Estimates for ideal, clean interfaces

| Formula | Functional | Remark | Ideal work of separation [J m⁻²] |
|---|---|---|---|
| orthorhombic Ti9Se2(010) on top of cubic RuSi(110) | estimated r2SCAN+rVV10 | this method failed a lab check: work of separation | 3.01 |
| fcc Cu(110) on top of orthorhombic W2C(010) | estimated r2SCAN+rVV10 | - | 3.73 |
| bcc Mo(110) on top of orthorhombic YF3(010) | estimated r2SCAN+rVV10 | this method failed a lab check: work of separation | 0.73 |
| hexagonal Co(10-10) on top of rhombohedral Ga2O3(01-12) | estimated r2SCAN+rVV10 | this method failed a lab check: work of separation | 1.74 |
| tetragonal TiAl(001) on top of trigonal MgAl2C2(0001) | estimated r2SCAN+rVV10 | this method failed a lab check: work of separation | 2.95 |
| orthorhombic BaAg2(112) on top of half-Heusler TmNiSb(110) | estimated r2SCAN+rVV10 | this method failed a lab check: work of separation | 1.59 |
| R-3m Bi4Se3(0001) on C2/c GdNbO4(010) | estimated r2SCAN+rVV10 | this method failed a lab check: work of separation | 0.3 |
| TiAl(101) deposited on Li3PO4(110) | estimated r2SCAN+rVV10 | this method failed a lab check: a work of adhesion's change between two substrates | 0.74 |